Surrogate-model predictions

- orthorhombic ZrO$_{2}$(110) covered by cubic Mo(110): ML-estimated r²SCAN+rVV10 (remark: this method failed a lab check: work of separation) work per unit area to separate the interface into two free surfaces 1.98 J m-2
- hexagonal YB$_{2}$(11$\bar{2}$0) covered by hexagonal Cr$_{2}$AlC(0001): ML-estimated r²SCAN+rVV10 work per unit area to separate the interface into two free surfaces 3.73 J m-2
- Ru2Si(010)/RbLaS2(10-14) junction: ML-estimated r²SCAN+rVV10 (remark: this method failed a lab check: work of separation) work per unit area to separate the interface into two free surfaces 1.29 J m-2
- orthorhombic Ba$_{5}$Sb$_{4}$(201) covered by trigonal Ta$_{2}$N(0001): ML-estimated r²SCAN+rVV10 (remark: this method failed a lab check: work of separation) work per unit area to separate the interface into two free surfaces 2.21 J m-2
- tetragonal AlInAs$_{2}$(112) [zincblende (110)] covered by hexagonal Nb$_{3}$Se$_{4}$(10$\bar{1}$0): ML-estimated r²SCAN+rVV10 (remark: this method failed a lab check: work of separation) work per unit area to separate the interface into two free surfaces 0.94 J m-2
- orthorhombic W$_{2}$C(101) covered by hexagonal Ru(10$\bar{1}$0): ML-estimated r²SCAN+rVV10 work per unit area to separate the interface into two free surfaces 5.17 J m-2
- cubic BaNbO$_{3}$(111) covered by rhombohedral Sb(0001): ML-estimated r²SCAN+rVV10 work per unit area to separate the interface into two free surfaces 1.46 J m-2
- Pnma NiSi(011) on P63/mmc Mg(10-10): ML-estimated r²SCAN+rVV10 work per unit area to separate the interface into two free surfaces 2.68 J m-2
- rhombohedral Ga$_{2}$O$_{3}$(01$\bar{1}$2) covered by cubic LaNi$_{2}$(110): ML-estimated r²SCAN+rVV10 (remark: this method failed a lab check: work of separation) work per unit area to separate the interface into two free surfaces 2.47 J m-2
- cubic LaRh$_{2}$(110) covered by cubic LaMg(110): ML-estimated r²SCAN+rVV10 work per unit area to separate the interface into two free surfaces 2.93 J m-2
- InSe(0001) (P6$_{3}$/mmc) covered by cubic ZrC(100): ML-estimated r²SCAN+rVV10 (remark: this method failed a lab check: work of separation) work per unit area to separate the interface into two free surfaces 0.52 J m-2
- monoclinic AlNbO$_{4}$(001) covered by tetragonal TiSb$_{2}$(110): ML-estimated r²SCAN+rVV10 (remark: this method failed a lab check: work of separation) work per unit area to separate the interface into two free surfaces 0.4 J m-2
- Ce(111)/O-terminated PtCoO$_{2}$(01$\bar{1}$1) interface: ML-estimated r²SCAN+rVV10 (remark: this method has passed no lab check, and failed one on pairs that react) reversible work per unit area to separate the interface into two free surfaces 4.1 J m-2
- cubic KMgF$_{3}$(100) covered by cubic AlP(110): ML-estimated r²SCAN+rVV10 work per unit area to separate the interface into two free surfaces 0.61 J m-2
- hexagonal NbN(10$\bar{1}$2) covered by hexagonal AlTi$_{4}$N$_{3}$(0001): ML-estimated r²SCAN+rVV10 work per unit area to separate the interface into two free surfaces 4.86 J m-2
- C2/m Zn2V2O7(110) on P4/nmm LaCuOSe(101): ML-estimated r²SCAN+rVV10 work per unit area to separate the interface into two free surfaces 0.83 J m-2
- I4/mcm Zr2Si(101) on Fd-3m LuIr2(100): ML-estimated r²SCAN+rVV10 work per unit area to separate the interface into two free surfaces 4.59 J m-2
- orthorhombic LaInO$_{3}$(110) covered by hexagonal AlB$_{2}$(0001): ML-estimated r²SCAN+rVV10 (remark: this method failed a lab check: work of separation) work per unit area to separate the interface into two free surfaces 1.53 J m-2
- cubic K$_{3}$AuO(100) covered by tetragonal ZnGeP$_{2}$(100): ML-estimated r²SCAN+rVV10 work per unit area to separate the interface into two free surfaces 1.34 J m-2
- cubic Cu$_{3}$Au(111) covered by hexagonal HfB$_{2}$(10$\bar{1}$1): ML-estimated r²SCAN+rVV10 work per unit area to separate the interface into two free surfaces 3.34 J m-2
- hexagonal YCo$_{5}$(10$\bar{1}$0) covered by hexagonal NbSi$_{2}$(10$\bar{1}$0): ML-estimated r²SCAN+rVV10 work per unit area to separate the interface into two free surfaces 4.79 J m-2
- monoclinic Ag$_{2}$SiS$_{3}$(001) covered by cubic GaN(110): ML-estimated r²SCAN+rVV10 work per unit area to separate the interface into two free surfaces 0.67 J m-2
- Cmc21 Bi2GeO5(100) on P-43m Cu3VSe4(100): ML-estimated r²SCAN+rVV10 work per unit area to separate the interface into two free surfaces 0.62 J m-2
- orthorhombic GdScO$_{3}$(100) covered by tetragonal BaSrTi$_{2}$O$_{6}$(100) [perovskite (110)]: ML-estimated r²SCAN+rVV10 work per unit area to separate the interface into two free surfaces 2.8 J m-2